Output of a DFT surrogate

| compound | method | remark | effective work function [eV] |
|---|---|---|---|
| crystalline Ta3Ir on amorphous Al2O3 | ML-DFT (r2SCAN) | a learned potential made the glass; this method failed a lab check | 4.16 |
| amorphous ZrO$_2$ with a Ca$_3$W overlayer | ML-DFT (r2SCAN) | a learned potential made the glass; this method failed a lab check | 3.54 |
| amorphous SiO$_2$ with a crystalline Ti overlayer | ML-DFT (r2SCAN) | a learned potential made the glass; this method failed a lab check | 3.70 |
| amorphous Al$_2$O$_3$ with a crystalline VZnN$_2$ overlayer | ML-DFT (r2SCAN) | a learned potential made the glass; this method failed a lab check | 3.87 |
| amorphous Al$_2$O$_3$ with a crystalline NbHf overlayer, interfacial oxygen 4.5 nm⁻² | ML-DFT (r2SCAN) | a learned potential made the glass; this method failed a lab check | 3.69 |
| amorphous ZrO$_2$ with a crystalline RuC overlayer | ML-DFT (r2SCAN) | a learned potential made the glass; this method failed a lab check | 4.27 |
| amorphous ZrO$_2$ with a Sr$_3$Au overlayer, interfacial oxygen 7 nm⁻² | ML-DFT (r2SCAN) | a learned potential made the glass; this method failed a lab check | 3.65 |
| amorphous Al$_2$O$_3$ with a Nb$_3$Hf overlayer | ML-DFT (r2SCAN) | a learned potential made the glass; this method failed a lab check | 3.78 |
| amorphous Al$_2$O$_3$ with a W$_3$Cu overlayer | ML-DFT (r2SCAN) | a learned potential made the glass; this method failed a lab check | 4.07 |
| amorphous Al$_2$O$_3$ with a largely disordered BaPd overlayer | ML-DFT (r2SCAN) | a learned potential made the glass; this method failed a lab check | 3.18 |
| AlGa on amorphous Al2O3 | ML-DFT (r2SCAN) | a learned potential made the glass; this method failed a lab check | 3.78 |
| amorphous ZrO$_2$ with a largely disordered Cd$_3$Ca overlayer | ML-DFT (r2SCAN) | a learned potential made the glass; this method failed a lab check | 3.54 |
| amorphous HfO$_2$ with a crystalline TaRh overlayer, interfacial oxygen 7 nm⁻² | ML-DFT (r2SCAN) | a learned potential made the glass; this method failed a lab check | 4.58 |
| amorphous HfO$_2$ with a largely disordered CrHf overlayer | ML-DFT (r2SCAN) | a learned potential made the glass; this method failed a lab check | 3.56 |
| amorphous ZrO$_2$ with a Co$_3$Sc overlayer | ML-DFT (r2SCAN) | a learned potential made the glass; this method failed a lab check | 3.79 |
| amorphous HfO$_2$ with a Sb$_3$Mo overlayer | ML-DFT (r2SCAN) | a learned potential made the glass; this method failed a lab check | 4.63 |
| amorphous Al$_2$O$_3$ with a crystalline Al$_3$HfNb$_4$ overlayer | ML-DFT (r2SCAN) | a learned potential made the glass; this method failed a lab check | 3.79 |
| amorphous ZrO$_2$ with a CdHf overlayer | ML-DFT (r2SCAN) | a learned potential made the glass; this method failed a lab check | 3.68 |
| amorphous ZrO$_2$ with a Sc overlayer | ML-DFT (r2SCAN) | a learned potential made the glass; this method failed a lab check | 3.59 |
| Pb3Nb on amorphous SiO2 | ML-DFT (r2SCAN) | a learned potential made the glass; this method failed a lab check | 3.99 |
| amorphous SiO$_2$ with a crystalline Pt overlayer | ML-DFT (r2SCAN) | a learned potential made the glass; this method failed a lab check | 5.38 |
| amorphous ZrO$_2$ with a V$_3$Ag overlayer | ML-DFT (r2SCAN) | a learned potential made the glass; this method failed a lab check | 3.92 |
| amorphous HfO$_2$ with a CoSn overlayer | ML-DFT (r2SCAN) | a learned potential made the glass; this method failed a lab check | 4.35 |
| crystalline ReN on amorphous ZrO2 with 2 O/nm² between them | ML-DFT (r2SCAN) | a learned potential made the glass; this method failed a lab check | 4.56 |